Estimates, from a fitted model

Correction: the ML-estimated elastic constant C12 of Mn2.43Fe0.47Ca0.12Al1.98Si2.94Ge0.06O12 is 105 GPa. Re: ML-estimated elastic stiffness c_12 of Mo<sub>3</sub>Sb<sub>4.32</sub>Te<sub>2.68</sub>
It's 74 GPa.